ML-r2SCAN+rVV10 predicts that In₂Ge₃SiS₂ (P3m1) has an incompressibility of 44.4 GPa.